Estimates for ideal, clean interfaces

Crystal & Functional & Remark & Work of separation [J/m²] \\
\hline
Ia3̄ Y₂O₃(110)/F4̄3m ZnTe(110) interface & ML-r2SCAN+rVV10 & - & 0.55 \\
Pnma Ir₂Si(010)/Pna2₁ CdP₂(100) interface & ML-r2SCAN+rVV10 & this method failed a lab check: work of separation & 1.92 \\
Pt(111)/B-ended aluminium diboride-structured MgB₂(0001) & ML-r2SCAN+rVV10 & this method has passed no lab check, and failed one on pairs that react & 4.28 \\
Cmcm TiSi₂(021)/R3̄c LaCuO₃(101̄4) interface & ML-r2SCAN+rVV10 & - & 3.17 \\
Rh(111)/trigonal boria-structured B₂O₃(011̄1) & ML-r2SCAN+rVV10 & this method failed a lab check: a work of adhesion's change between two substrates & 0.48 \\
P4/mmm MnPt(001)/I4/mmm Ca₄As₂O(001) interface & ML-r2SCAN+rVV10 & this method failed a lab check: work of separation & 1.49 \\
Pm-3m YPt3(111) on Fm-3m Ac(110) & ML-r2SCAN+rVV10 & - & 2.84 \\
P63/mmc Ti3AlC2(0001) on Fm-3m Pt(110) & ML-r2SCAN+rVV10 & - & 5.83 \\
F4̄3m AlAs(100)/P6₃/mmc CuScO₂(112̄2) interface & ML-r2SCAN+rVV10 & - & 2.65 \\
Fm3̄m ScB₁₂(111)/R3̄c Ga₂O₃(101̄1) interface & ML-r2SCAN+rVV10 & this method failed a lab check: work of separation & 3.21 \\
I4/mmm TiAl₃(112)/Pnma SnSe(100) interface & ML-r2SCAN+rVV10 & this method failed a lab check: work of separation & 0.88 \\
Fm3̄m NiSi₂(111)/P6₃/m PrBr₃(101̄0) interface & ML-r2SCAN+rVV10 & this method failed a lab check: work of separation & 0.25 \\
P6₃/mmc Os(101̄0)/Fm3̄m LiI(111) interface & ML-r2SCAN+rVV10 & this method failed a lab check: work of separation & 0.83 \\
Pb(111)/cubic perovskite-structured KMgF₃(110) & ML-r2SCAN+rVV10 & this method failed a lab check: a work of adhesion's change between two substrates & 0.32 \\
Fm-3m Al(111) on I4/mcm CuAl2(211) & ML-r2SCAN+rVV10 & - & 2.15 \\
I4/mcm Pt3Ge(101) on P42/mnm MoO2(101) & ML-r2SCAN+rVV10 & - & 2.11 \\